Estimates, from a fitted model

Each compound, then its ML-estimated Debye temperature [K]
Ti₀.₀₇Mn₀.₉₃ (P6/mmm, #191) = 460
LuZr₂Si = 300
Ti₃Al₀.₅₁Ga₀.₄₉ = 460
Li₃Nd₄AgGe₄ = 310
PdNbTi (Im3̄m, #229) = 300
Co₀.₁₅₈₄Fe₂.₄₈₁₆GeTe₂ = 220
Sr₂YTiO₆ = 500
MnV₃S₆ = 360
Co0.95Fe0.05Te1.88 = 270
BaMg2As2 = 320
LaGe2Pt3 = 240
Cu₀.₀₃Ta₀.₉₇Nb₀.₀₃S₂ = 250
ZnNi₂Sn = 280
Ni₀.₇₇Pt₀.₂₃Al₂ = 420
Hg3As2Te6 = 140
CaMo₂Si₂C = 450
Sr₂Mg₃(AsO)₂ (I4/mmm, #139) = 370
Ti₄TaBi₂ = 220
NdGaGe = 350
La₆ZnFe₁₅ = 250
Hf3AlCO = 390
AlPd3 = 330
CaGdAl₂Si₂N₅O₂ = 610
Sr₂HoB₂BrO₆ = 360